At the ML-DFT (r2SCAN) level, triclinic HfSc$_{4}$Co$_{2}$Ir (P-1) shows a states at the Fermi level of 0.539 per eV per atom.

At the ML-DFT (r2SCAN) level, tetragonal CaSc$_{8}$Ni$_{4}$ (I4/mmm) shows a highest plasma frequency of 2.31 eV.

At the ML-DFT (r2SCAN) level, monoclinic LaMoO$_{4}$Br (C2/m) shows an electron density of states mass of 2.37 m_e.

According to ML-r2SCAN+rVV10, tetragonal AgMn$_{2}$InS$_{4}$ (I-42m) (at 300 kelvin) has a lattice thermal conductivity of 2.36 W/(m K).

At the ML-DFT (r2SCAN) level, orthorhombic Pt$_{12}$Pd$_{3}$Sb (Pmma) shows a resistivity times mean free path along best axis of 9.5 ×10⁻¹⁶ Ω m².

According to ML-DFT (r2SCAN), tetragonal Zr$_{2}$MnFe (P4/mmm) has a least unscreened plasma energy over polarisations of 5.01 eV.

According to ML-r2SCAN+rVV10, a-Si$_{0.64}$Ga$_{0.31}$In$_{0.05}$O$_{1.82}$ (remark: a learned potential made the glass) has a mean coordination of the cations of 4.11.

At the ML-r2SCAN shifted to the HSE06 gap level, trigonal Sr$_{3}$Yb$_{2}$MoO$_{9}$ (P-3m1) shows an efficiency of an ideal solar cell 0.5 μm thick by direct absorption of 1.5 %.

At the ML-r2SCAN+rVV10 level, triclinic Cs$_{6}$CaSe$_{4}$ (P1) (at 300 kelvin) shows a four phonon percent of heat carrying phonons scattering of 13.4.

According to ML-DFT (r2SCAN), tetragonal CoPt$_{2}$ (I4/mmm) has an elastic constant (C44) of 111.9 GPa.

At the ML-DFT (r2SCAN) level, orthorhombic Mn$_{7}$Ir$_{2}$Se$_{2}$ (Imm2) shows a longitudinal sound speed of 4.07 km/s.

According to ML-DFT (r2SCAN), cubic Na$_{3}$Cd$_{3}$Fe$_{2}$Ni (Fd-3m) has a states at Fermi level of 0.487 per eV per atom.